Approximate values: calculated results with some random noise added.

Result for the MgS (100) [Fm3̄m]/KPrTe₂ (101̄1) [R3̄m] heterojunction (remark: 4f levels left out), approximate r2SCAN+rVV10 with HSE06 band edges level, barrier height for holes going from MgS to KPrTe₂: about -0.51 eV.
For Fd-3m Y2Ti2O7(110) on Fm-3m Cs2PtCl6(110), the approximate r2SCAN+rVV10 with HSE06 band edges barrier height for holes going from Y₂Ti₂O₇ to Cs₂PtCl₆ is about 0.2 eV.
Within the approximate r2SCAN+rVV10 with HSE06 band edges approximation, the barrier height for holes going from AlAs to Bi₂Se₃ for the AlAs (111)A [F4̄3m]/Bi₂Se₃ (0001) [R3̄m] heterojunction takes the value -0.65 eV.
Note on the CaAgP (101̄0) [P6̄2m]/MoO₃ (100) [Pnma] heterojunction: barrier height for holes going from CaAgP to MoO₃ with approximate r2SCAN+rVV10 with HSE06 band edges is about 3.5 eV.
According to approximate r2SCAN+rVV10 with HSE06 band edges, the barrier height for holes going from CdP₂ to ZrO₂ for the CdP₂ (100) [Pna2₁]/ZrO₂ (110) [Fm3̄m] heterojunction equals about 2.4 eV.
This section concerns the Ca₄P₂O (101) [I4/mmm]/Te₄O₉ (0001) [R3̄] heterojunction, whose barrier height for holes going from Ca₄P₂O to Te₄O₉ in approximate r2SCAN+rVV10 with HSE06 band edges is 1.87 eV.
The barrier height for holes going from ZnSe to Cs₂HgO₂ for the ZnSe (110) [F4̄3m]/Cs₂HgO₂ (110) [I4/mmm] heterojunction, according to approximate r2SCAN+rVV10 with HSE06 band edges, is about 0.7 eV.
